La5Ru3 (P4/mmm) by ML-r2SCAN => enthalpy of formation -0.2 eV atom⁻¹